Predictions of a model fitted to DFT for real and hypothetical materials

formula & space group & method & effective mass of electrons [m₀] \\
\hline
orthorhombic F₇H₄NSnZr & #53 & ML-DFT (r2SCAN) & 8.9 \\
C8H10K2N2Zn & P3 & ML-r2SCAN+rVV10 & 2.32 \\
orthorhombic AcAs₂O₈Rb₃ & #24 & ML-DFT (r2SCAN) & 0.46 \\
Mn4Al3F25 & C2 & ML-r2SCAN+U+rVV10 & 6.3 \\
C18H10N2SSe & Pmn21 & ML-r2SCAN+rVV10 & 4.6 \\
monoclinic LaLi₂ScSe₄ & #10 & ML-DFT (r2SCAN) & 0.62 \\
KZr(HPO4)(PO4) & P2/c & ML-DFT (r2SCAN) & 5.3 \\
tetragonal F₉OV₂ & #82 & ML-r2SCAN+U & 24.2 \\